Re2SiO6 (P-31m) by ML-r2SCAN meta-GGA => magnetic ordering temperature in the mean-field approximation 485 K